ML-r2SCAN predicts that ZnMg(CN)4 (space group P42/mcm) has an electron polaron mass of 5 m_0.
ML-r2SCAN predicts that Sc2Rh3Si5 (space group C2/c, monoclinic) has an elastic stiffness C11 of 255 GPa.